Output of a DFT surrogate for possibly hypothetical materials (not first-principles results):

ML-r2SCAN+rVV10 predicts that amorphous Nb97Zr3 oxide (remark: a learned potential made the glass) has a formation energy per atom of -2.86 eV/atom. ML-r2SCAN+rVV10 predicts that a-Si0.92Al0.08O0.419N1.027 (remark: a learned potential made the glass) has a formation energy per atom of -1.55 eV/atom. ML-r²SCAN predicts that amorphous Fe82Sc4B14 alloy (remark: a learned potential made the glass) has a formation energy per atom of 0.05 eV/atom. ML-r2SCAN+rVV10 gives amorphous Y54Zr46 oxynitride with 18% N (remark: a learned potential made the glass) a formation energy per atom of -3.36 eV/atom. ML-r2SCAN+rVV10 predicts that amorphous Al62Zn38 oxynitride with 27% N (remark: a learned potential made the glass) has a formation energy per atom of -2.17 eV/atom. ML-r2SCAN+rVV10 predicts that a-(HfO2)0.816(ZnO)0.163(La2O3)0.02 (remark: a learned potential made the glass) has a formation energy per atom of -3.49 eV/atom. ML-r2SCAN+rVV10 gives a-Si0.69Ba0.31O0.898N0.528 (remark: a learned potential made the glass) a formation energy per atom of -2.38 eV/atom. ML-r2SCAN+rVV10 gives amorphous Ta58C42 at 2.384 g/cm³ (remark: a learned potential made the glass) a formation energy per atom of -0.21 eV/atom. ML-r2SCAN+rVV10 gives a-(Nb2O5)0.55(HfO2)0.45 (remark: a learned potential made the glass) a formation energy per atom of -3.08 eV/atom. ML-r2SCAN+rVV10 predicts that a-(ZrO2)0.789(Al2O3)0.143(SiO2)0.069 (remark: a learned potential made the glass) has a formation energy per atom of -3.52 eV/atom. ML-r2SCAN+rVV10 gives a-(P2O5)0.307(CaO)0.405(MgO)0.288 (remark: a learned potential made the glass) a formation energy per atom of -2.93 eV/atom. ML-r²SCAN gives amorphous Co75Si13Sn12 (remark: a learned potential made the glass) a formation energy per atom of 0.06 eV/atom. ML-r2SCAN+rVV10 predicts that a-(HfO2)0.649(Lu2O3)0.236(B2O3)0.115 (remark: a learned potential made the glass) has a formation energy per atom of -3.59 eV/atom. ML-r2SCAN+rVV10 predicts that a-(TiO2)0.895(Al2O3)0.105 (remark: a learned potential made the glass) has a formation energy per atom of -3.29 eV/atom. ML-r2SCAN+rVV10 predicts that a-(Al2O3)0.57(Y2O3)0.43 (remark: a learned potential made the glass) has a formation energy per atom of -3.52 eV/atom. ML-r2SCAN+rVV10 predicts that a-(TiO2)0.64(HfO2)0.36 (remark: a learned potential made the glass) has a formation energy per atom of -3.46 eV/atom.